Values estimated by a neural network for known or invented materials (not first-principles results).

Calculations on the (110) face of Y4TaN5 (I4) with an ML model of the study of adsorption in HSE06 (starting from r2SCAN's structures) yield a HSE06 ΔE_ads(H) of -0.5 eV.
With ML-r2SCAN+rVV10, we obtain for C3H5N9O3 (P21) a conduction-band effective mass of 12 m_e.
With ML-DFT-HSE06, we obtain for a K substitutional on Ba in Ba2LaAg5S6 (C2/m) (remark: further charges may be stable) a (0/-1) acceptor level above the valence band of 0.0 eV.
With ML-DFT-HSE06, we obtain for the (001) face of GeO2 (P212121) (from the bulk band edges) an ionization energy of 10.8 eV.